These calculated values have been blurred a little, so none is exact

## zircon-type hafnium silicate (space group I4₁/amd), zirconium hopping between interstitial positions, 4+ charge state
approximate HSE06 results
migration barrier (along [0 0 1]): 1.65 eV

## zincblende indium phosphide, zinc–hydrogen complex (Zn_{In}–Hᵢ)
approximate HSE06 results
binding energy (positive if they attract) (Fermi level at the conduction band's bottom): 0.79 eV

## Ru (space group P63/mmc), Ga migration by the vacancy mechanism, hcp, on Ru's site, paired with a vacancy of Ru
approximate r²SCAN results
migration barrier (in all three dimensions): 2.55 eV

## α-Al2O3 (space group R-3c), Si on Al's site next to Zr on Al's site
approximate HSE06 results
binding energy (positive if they attract) (Fermi level at the valence band's top): -0.44 eV

## β-Si3N4 (space group P63/m), C on Si's site next to a vacancy of Si
approximate HSE06 results
remark: C_Si–v_Si(+1) can rearrange into a lower defect; the host may rearrange around C_Si–v_Si(+1); C_Si–v_Si can rearrange into a lower defect
transition level above valence band (+1/0): 0.39 eV

## ZnO (space group P63mc), Si migration by the vacancy mechanism, wurtzite, on Zn's site, paired with a vacancy of Zn, charge 0
approximate r²SCAN results
migration barrier (within the (0 0 1) plane): 1.95 eV

## zinc-blende GaSb (space group F-43m), Te on Sb's site next to a vacancy of Sb
approximate HSE06 results
remark: the host may rearrange around Te_Sb–v_Sb(+2); Te_Sb–v_Sb can rearrange into a lower defect; v_Sb can rearrange into a lower defect
binding energy (positive if they attract) (Te_Sb(+1) + v_Sb(+1) → Te_Sb–v_Sb(+2)): -0.02 eV

## 2H-tungsten disulfide, molybdenum–vacancy complex (MoW–VW)
approximate HSE06 results
remark: Mo_W–v_W(-3) may not be converged; v_W(-3) may not be converged
binding energy (positive if they attract) (Fermi level at the conduction band's bottom): 0.12 eV

## rutile tin dioxide (space group P4₂/mnm), vacancy-mediated gallium diffusion on the tin sublattice, 5- charge state
approximate r²SCAN results
remark: r2SCAN's barrier changed by -0.32 eV from the smaller supercell to the larger, so it may not be converged in the cell's size; The guest and the vacancy have formal charges of one sign, so they may repel, and be kept together only by the definition
migration barrier (along [0 0 1]): 2.18 eV

## zircon-type ZrSiO₄ (space group I4₁/amd), calcium hopping between interstitial positions, 2+ charge state
approximate r²SCAN results
migration barrier (along [0 0 1]): 0.26 eV

## 4H-SiC (space group P63mc), vacancy of C next to a vacancy of C
approximate HSE06 results
binding energy (positive if they attract) (v_C(+2) + v_C(+2) → v_C–v_C(+4)): -1.3 eV

## monoclinic hafnia (space group P2₁/c), calcium–strontium complex (CaHf–SrHf)
approximate HSE06 results
remark: the host may rearrange around Ca_Hf–Sr_Hf(0); the host may rearrange around Ca_Hf–Sr_Hf(-1)
transition level above valence band (0/-1): 0.48 eV